Neural-network predictions for possibly hypothetical materials

When La5Ni4Si6 (space group Immm) is calculated with ML-r²SCAN, the predicted electronic band gap is 0.00 eV.